Formula	Symmetry	Theory	Remark	Predicted least direct gap [eV]
NpRbSe4	P21/c, #14	ML-r2SCAN	-	0.74
AgSbSe	Pca21, #29	ML-r2SCAN+rVV10	-	0.74
NaLuMgMoO6	P21	ML-LDA	-	2.61
PbSbO2Br	Cmcm, #63	ML-r2SCAN	-	2.46
CuScCaTe3	Cmcm, #63	ML-HSE06	-	1.02
WAcO4Cl	P21/c, #14	ML-HSE06	-	5.19
CeAgKCl6	P-31c, #163	ML-r2SCAN+U	-	1.03
Cs3Er2Cl9	R-3c	ML-r2SCAN+rVV10	4f levels left out	5.46
TaBiSrO6	P-31c, #163	ML-r2SCAN	-	2.31
Ag3FeGa2Cd6Te12	Imma, #74	ML-r2SCAN	-	0.32
ThAg2Cs2Se4	P-1, #2	ML-HSE06	-	2.23
InNaK2F6	I4/m, #87	ML-HSE06	-	7.91